# ML estimates (not first-principles results)

With ML-r2SCAN, we obtain for O7 Ra3 Ti2 (space group I4/mmm, No. 139) an in-plane electron effective mass m*_ab of 0.6 m0. Calculations on Tl3Y3PaSe8 (space group R-3m) with ML-r²SCAN+rVV10 yield an in-plane electron effective mass m*_ab of 2.6 m0.